According to ML-r2SCAN meta-GGA, Pd3W13 (Pm-3m) has a ΔEf of 0.09 eV per atom.
At the ML-r2SCAN meta-GGA level, Y2NiAl2 (Immm) shows a ΔEf of -0.48 eV per atom.
At the ML-r2SCAN+rVV10 level, B2H3P5O2 (P212121) shows a ΔEf of -0.66 eV per atom.
At the ML-r2SCAN+U level, CrCo2CuF10 (Immm, no. 71) shows a ΔEf of -2.39 eV per atom.
According to ML-r2SCAN meta-GGA, Ca10AlZn4Ag (Pnnm, no. 58) has a ΔEf of -0.17 eV per atom.
At the ML-DFT (PBEsol) level, V3AuB5 (Cmmm, no. 65) shows a ΔEf of -0.63 eV per atom.
At the ML-r2SCAN meta-GGA level, LaBCu2O2S2 (P4mm, no. 99) shows a ΔEf of -1.78 eV per atom.
At the ML-r2SCAN meta-GGA level, Cr2P2H (P-4m2, no. 115) shows a ΔEf of -0.26 eV per atom.
According to ML-r2SCAN meta-GGA, PdTi35N36 (P4/mmm, no. 123) has a ΔEf of -1.86 eV per atom.
According to ML-r2SCAN+U, K2Cu2NiF6 (C2/m) has a ΔEf of -2.16 eV per atom.
At the ML-r2SCAN meta-GGA level, LuGa3O6 (Pca21, no. 29) shows a ΔEf of -2.52 eV per atom.
At the ML-r2SCAN meta-GGA level, Nb6SnIn (Pm-3, no. 200) shows a ΔEf of -0.13 eV per atom.
At the ML-r2SCAN meta-GGA level, Si28C3P (I-43m, no. 217) shows a ΔEf of 0.11 eV per atom.
According to ML-r2SCAN+rVV10, Na5TlF8 (Immm, no. 71) has a ΔEf of -2.73 eV per atom.
According to ML-r2SCAN meta-GGA, Y4Zn12NiAg2 (P-3m1, no. 164) has a ΔEf of -0.31 eV per atom.
According to ML-r2SCAN meta-GGA, HfNiPtAl (F-43m, no. 216) has a ΔEf of -0.86 eV per atom.
According to ML-r2SCAN+U, Sr3GeO5 (C2/m, no. 12) has a ΔEf of -2.83 eV per atom.
According to ML-r2SCAN meta-GGA, HfZrB2 (Cmcm, no. 63) has a ΔEf of -0.79 eV per atom.
At the ML-r2SCAN meta-GGA level, LiLuGe (F-43m) shows a ΔEf of -0.60 eV per atom.
According to ML-r2SCAN+U, CoPtO3 (R-3, no. 148) has a ΔEf of -0.92 eV per atom.
At the ML-r2SCAN meta-GGA level, V6Cu6N17 (P312, no. 149) shows a ΔEf of -0.25 eV per atom.
At the ML-r2SCAN+U level, Eu2V3BF9 (Pbcn) shows a ΔEf of -3.16 eV per atom.
At the ML-r2SCAN meta-GGA level, Sr2PdHfO6 (P21/c) shows a ΔEf of -2.66 eV per atom.
According to ML-r2SCAN meta-GGA, NiPdRhS4 (Imma) has a ΔEf of -0.49 eV per atom.